Values estimated by a neural network for known or invented materials:

We ran ML-r2SCAN+rVV10 on SiInON glass (31.5 at.% Si, 6.4 at.% In, 41 at.% O and 21.1 at.% N) (remark: a learned potential made the glass) and found that its density (d) is 3.31 g cm⁻³. When lanthanum magnesium hafnium oxide glass (Mg/(La+Mg+Hf) = 0.31, Hf/(La+Mg+Hf) = 0.21) is calculated with ML-r2SCAN+rVV10 (remark: a learned potential made the glass), the density (d) is 6.32 g cm⁻³. We ran ML-r²SCAN on Fe-Si-P-Ta glass (24 at.% Si, 17 at.% P and 6 at.% Ta, balance Fe) (remark: a learned potential made the glass) and found that its density (d) is 7.17 g cm⁻³. When tin zinc zirconium aluminum oxide glass (Zn/(Sn+Zn+Zr+Al) = 0.2, Zr/(Sn+Zn+Zr+Al) = 0.17, Al/(Sn+Zn+Zr+Al) = 0.12) is calculated with ML-r2SCAN+rVV10 (remark: a learned potential made the glass), the density (d) is 5.92 g cm⁻³. We ran ML-r2SCAN+rVV10 on Te-Se-Ge glass (38 at.% Se and 9 at.% Ge, balance Te) (remark: a learned potential made the glass) and found that its density (d) is 5.13 g cm⁻³. We ran ML-r2SCAN+rVV10 on amorphous C60La40 oxide (remark: a learned potential made the glass) and found that its density (d) is 4.81 g cm⁻³. When amorphous La59Si26Pb15 oxide is calculated with ML-r2SCAN+rVV10 (remark: a learned potential made the glass), the density (d) is 5.91 g cm⁻³. We ran ML-r2SCAN+rVV10 on Se-Sb-Ge glass (35 at.% Sb and 23 at.% Ge, balance Se) (remark: a learned potential made the glass) and found that its density (d) is 5.24 g cm⁻³.